According to ML-r2SCAN+rVV10, amorphous SnO2-In2O3-Sc2O3-GeO2 (molar ratio 74:9.2:6.4:10.4) (remark: a learned potential made the glass) has a Young's modulus of 122 GPa.